Estimates, from a fitted model

# ML-estimated optical dielectric constant; ML-estimated highest phonon frequency [cm^-1]; ML-estimated enthalpy of formation from the elements [eV/atom]
Gd2P6Sn5O28 = 2.97 1142 -2.59
PtAuO = 11.5 498 -0.06
tellurium disulfide (TeS₂) (Fm3̄m) = 9.7 379 0.00
Ba₂Na₂NCl₃ = 3.21 404 -1.89
Ag2S7O22 = 3.10 1397 -1.16